Task: estimate the ML-r²SCAN result for K3ReO4 in I-42m, tetragonal (remark: without LO-TO splitting).
Answer: highest phonon wavenumber at q = 0 (without LO–TO splitting) 838 1/cm

Task: estimate the ML-r²SCAN result for LaNi2Ge2 in I4/mmm, tetragonal (remark: without LO-TO splitting).
Answer: highest phonon wavenumber at q = 0 (without LO–TO splitting) 234 1/cm

Task: estimate the ML-r²SCAN result for UO2(SeO4) in P21/c (remark: without LO-TO splitting).
Answer: highest phonon wavenumber at q = 0 (without LO–TO splitting) 1010 1/cm

Q: What does ML-r2SCAN+rVV10 give for Li2AgSb in Cmcm, orthorhombic (remark: without LO-TO splitting)?
A: The highest phonon wavenumber at q = 0 (without LO–TO splitting) is 334 1/cm.

Q: What does ML-r2SCAN+U give for Cu2Mo2O7 in C2/c (remark: without LO-TO splitting)?
A: The highest phonon wavenumber at q = 0 (without LO–TO splitting) is 907 1/cm.

Q: What does ML-r²SCAN give for Ag5SbS4 in Immm, orthorhombic (remark: without LO-TO splitting)?
A: The highest phonon wavenumber at q = 0 (without LO–TO splitting) is 264 1/cm.

Task: estimate the ML-r2SCAN+rVV10 result for ordered AgTe0.5Se0.5S in Cc, monoclinic (remark: without LO-TO splitting).
Answer: highest phonon wavenumber at q = 0 (without LO–TO splitting) 343 1/cm

Q: What does ML-r²SCAN give for ScTaFeCo in P4mm (remark: without LO-TO splitting)?
A: The highest phonon wavenumber at q = 0 (without LO–TO splitting) is 286 1/cm.

Task: estimate the ML-r²SCAN result for CaTa2O6 in P4/mmm, tetragonal (remark: without LO-TO splitting).
Answer: highest phonon wavenumber at q = 0 (without LO–TO splitting) 898 1/cm

Q: What does ML-r2SCAN+rVV10 give for Y2MnO4 in Fd-3m, cubic (remark: without LO-TO splitting)?
A: The highest phonon wavenumber at q = 0 (without LO–TO splitting) is 576 1/cm.

Q: What does ML-r²SCAN give for AgYTe2 in P2_12_12_1, orthorhombic (remark: without LO-TO splitting)?
A: The highest phonon wavenumber at q = 0 (without LO–TO splitting) is 174 1/cm.

Task: estimate the ML-r2SCAN+rVV10 result for LiAgSiS3 in Cc, monoclinic (remark: without LO-TO splitting).
Answer: highest phonon wavenumber at q = 0 (without LO–TO splitting) 587 1/cm

Q: What does ML-r²SCAN give for MgCdCu3Si3O11 in Imma (remark: without LO-TO splitting)?
A: The highest phonon wavenumber at q = 0 (without LO–TO splitting) is 1046 1/cm.

Q: What does ML-r²SCAN give for Ti6Ge5 in Ibam, orthorhombic (remark: without LO-TO splitting)?
A: The highest phonon wavenumber at q = 0 (without LO–TO splitting) is 356 1/cm.

Task: estimate the ML-PBEsol+U result for Ag3(PF6)F2 in C222 (remark: without LO-TO splitting).
Answer: highest phonon wavenumber at q = 0 (without LO–TO splitting) 829 1/cm

Task: estimate the ML-r2SCAN+U result for CaNiSnO4 in Imma, orthorhombic (remark: without LO-TO splitting).
Answer: highest phonon wavenumber at q = 0 (without LO–TO splitting) 643 1/cm

Task: estimate the ML-r²SCAN result for HfPdGe in Pnma, orthorhombic (remark: without LO-TO splitting).
Answer: highest phonon wavenumber at q = 0 (without LO–TO splitting) 252 1/cm

Q: What does ML-r2SCAN+U give for Ba2GaTeO6 in Pnma (remark: without LO-TO splitting)?
A: The highest phonon wavenumber at q = 0 (without LO–TO splitting) is 709 1/cm.

Task: estimate the ML-r²SCAN result for RhIrO4 in Cmmm, orthorhombic (remark: without LO-TO splitting).
Answer: highest phonon wavenumber at q = 0 (without LO–TO splitting) 727 1/cm

Task: estimate the ML-r2SCAN+rVV10 result for Ba4ZrTe3Se3 in Ima2, orthorhombic (remark: without LO-TO splitting).
Answer: highest phonon wavenumber at q = 0 (without LO–TO splitting) 222 1/cm

Task: estimate the ML-r²SCAN result for Sr2Os3O8 in R-3m, rhombohedral (remark: without LO-TO splitting).
Answer: highest phonon wavenumber at q = 0 (without LO–TO splitting) 668 1/cm

Task: estimate the ML-r²SCAN result for La3GaO6 in Pn-3m, cubic (remark: without LO-TO splitting).
Answer: highest phonon wavenumber at q = 0 (without LO–TO splitting) 635 1/cm

Q: What does ML-r²SCAN give for Co2GeO5 in Pnnm, orthorhombic (remark: without LO-TO splitting)?
A: The highest phonon wavenumber at q = 0 (without LO–TO splitting) is 836 1/cm.

Q: What does ML-r2SCAN+rVV10 give for CdZn2I5 in C2, monoclinic (remark: without LO-TO splitting)?
A: The highest phonon wavenumber at q = 0 (without LO–TO splitting) is 204 1/cm.